1. BaMgSiO4 in Pnma: ML-PBE0 predicted band gap 6.63 eV
2. AlTi2PO8 in I-42d: ML-HSE06 predicted band gap 4.12 eV
3. AlGe3C3N in #6: ML-GW (G₀W₀@r2SCAN) predicted band gap 3.19 eV
4. PtTa4Se8 in #216: ML-HSE06 predicted band gap 0.00 eV
5. Sr2Mg3Al4 in #12: ML-HSE06 predicted band gap 0.00 eV
6. SrLaMnNbO6 in #147: ML-HSE06 predicted band gap 3.36 eV
7. PbY8Ta3O21 in #5: ML-GW (G₀W₀@r2SCAN) predicted band gap 2.55 eV
8. Zn2SnPd2Au2 in #62: ML-evGW0 predicted band gap 0.53 eV